AlAs/In$_{0.0625}$Ga$_{0.9375}$As$_{0.875}$P$_{0.125}$ heterojunction, strained to GaAs (001)
functional: ML-HSE06 + SOC
remark: this method failed a lab check
CBO (In$_{0.0625}$Ga$_{0.9375}$As$_{0.875}$P$_{0.125}$ − AlAs): -0.10 eV

film of PbTi$_{3}$O$_{7}$ (100) [P2$_{1}$/m] on CaO$_{2}$ (001) [I4/mmm]
functional: ML-r2SCAN+rVV10 with HSE06 band edges
VBO (PbTi$_{3}$O$_{7}$ − CaO$_{2}$): 0.43 eV

ScPO$_{4}$ (100)–Os (0001) interface
functional: ML-r2SCAN+rVV10
remark: this method failed a lab check
reversible work per unit area to separate the interface into two free surfaces: 0.86 J m⁻²

Ta2In2AgAu2Sn (space group P-4m2)
functional: ML-r²SCAN
formation energy from the elements: 0.06 eV atom⁻¹

Ga$_{2}$AsSb (001)/ZrNi$_{2}$Si$_{2}$ interface
functional: ML-r²SCAN
interfacial energy per unit area (γ$_{int}$): 1.00 J m⁻²

4H SiC (0001)A with a Ge (100) [Fd-3m] overlayer
functional: ML-r2SCAN+rVV10
remark: this method failed a lab check
work per unit area to separate the interface into two free surfaces: 3.20 J m⁻²

non-crystalline Si$_{30.1}$Y$_{8.5}$O$_{38.7}$N$_{22.7}$
functional: ML-r2SCAN+rVV10
remark: a learned potential made the glass
E$_{form}$: -2.40 eV atom⁻¹

Ca2MgBr6 (space group C2/m), (31-2) surface, from the bulk band edges
functional: ML-r2SCAN+rVV10
ionization energy: 7.31 eV

TbCoSn2 (space group P-1)
functional: ML-r²SCAN
G: 31.5 GPa

Fm-3m ScSb(100) on P63mc ZnO(0001)B, fit 2
functional: ML-r2SCAN+rVV10
remark: this method failed a lab check
work per unit area to separate the interface into two free surfaces: 1.87 J m⁻²

Mg$_{2}$NdRbS$_{2}$O$_{10}$ (space group C2/c, No. 15)
functional: ML-r²SCAN
remark: without LO-TO splitting
ω$_{max}$(Γ): 1150 1/cm

amorphous Se57Al21Ta17Sr5 oxide
functional: an ML model of a learned potential
dens.: 4.13 g/cc

W$_{4}$Sc$_{3}$CoY$_{4}$O$_{24}$ (space group P1, No. 1)
functional: ML-r2SCAN+rVV10
estimated E$_{gap}$: 1.71 eV

Mn$_{2}$K$_{9}$Cs$_{3}$Te$_{8}$ (space group P6$_{3}$mc, No. 186)
functional: ML-r2SCAN+rVV10 and HSE06
clamped-ion dielectric permittivity ε(∞): 3.82

LiYO2 (space group I41/amd), Y migration by the vacancy mechanism, charge: 2, path: the easiest
functional: ML-HSE06 on a learned potential's paths
migration energy: 2.09 eV

amorphous Si67Al28Ca5 oxynitride with 31% N
functional: ML-r2SCAN with HSE06's shift
remark: a learned potential made the glass; this method failed a lab check
estimated Tauc band gap: 5.54 eV

ZnO (0001)/V$_{2}$AlC interface
functional: ML-r2SCAN with HSE06 band edges
remark: this method failed a lab check
Schottky barrier Φ$_{n}$: -0.56 eV

U$_{2}$Co$_{3}$O$_{8}$ (space group Pnnm, No. 58)
functional: ML-r2SCAN+U
remark: without LO-TO splitting
ω$_{max}$(Γ): 717 1/cm

SnCu$_{2}$Cr$_{2}$Ti$_{2}$C$_{4}$ (space group R3, No. 146), (10-11) face
functional: ML-r²SCAN
electron work function: 4.26 eV

FeMnCuTe$_{4}$ (space group P4$_{1}$22, No. 91)
functional: ML-r²SCAN
r2SCAN plasma frequency: 2.26 eV

BiAuTe2 (space group Pnma)
functional: ML-HSE
formation energy from the elements: -0.12 eV atom⁻¹

Bi$_{2}$Ba$_{4}$O (space group I4/mmm, No. 139)
functional: ML-r²SCAN
clamped-ion dielectric permittivity ε(∞): 8.9

Sr2Pd3Bi5 (space group Cmc21), (061) surface
functional: ML-r2SCAN+rVV10
specific surface energy: 0.70 J m⁻²

Ni$_{2}$Li$_{6}$RbN$_{3}$ (space group R-3m, No. 166), (10-14) face
functional: ML-LDA
ionization energy: 2.08 eV